These calculated values have been blurred a little, so none is exact

compound & case & functional & result \\
\hline
monoclinic HfO2 & nearest-neighbor pair of Ti in place of one Hf atom and an In atom occupying a Hf site & approximate HSE06 & thermodynamic 0/-1 level above the valence band -0.18 eV \\
alpha-Al2O3 & Hf on Al's site next to La on Al's site & approximate HSE06 & binding energy (positive if they attract) (Hf_Al(+1) + La_Al(0) → Hf_Al–La_Al(+1)) 0.45 eV \\